crystal & space group & case & method & result \\
\hline
ruthenium monosilicide (110) deposited on CaNb₂O₄(100) & - & - & ML-r²SCAN+rVV10 with HSE06 band edges & hole barrier from RuSi into CaNb₂O₄ 0.19 eV \\
cubic RbSbF₄ & P2₁3, cubic & (100) surface & ML-DFT-r2SCAN & E_surf 0.18 J/m2 \\